Machine-learning estimates for materials that may not exist.

Within ML-DFT-r2SCAN, the (101) surface of Ti5Ge4 (Pnma) is found to have an electron work function of 4.24 eV.
V3NbTc4(001) (I4/mmm, tetragonal) was studied in ML-DFT-r2SCAN, where its electron work function equals 3.73 eV.
Within ML-DFT-r2SCAN, TaSnRe2(111) (Fm-3m, cubic) is found to have an electron work function of 4.49 eV.
Within ML-DFT-r2SCAN, YTi2Ir3(101) (P4/mmm, tetragonal) is found to have an electron work function of 3.72 eV.
Within ML-DFT-r2SCAN, the (011) surface of Au4InSi (P-1) is found to have an electron work function of 4.54 eV.
Within ML-DFT-r2SCAN, GaCoV(011) (Imma, orthorhombic) is found to have an electron work function of 4.39 eV.
Within ML-DFT-r2SCAN, PrRh3Bi2(110) (Imma, orthorhombic) is found to have an electron work function of 3.88 eV.
NaIn2Bi(104) (P4/mmm, tetragonal) was studied in ML-DFT-PBEsol, where its electron work function equals 3.56 eV.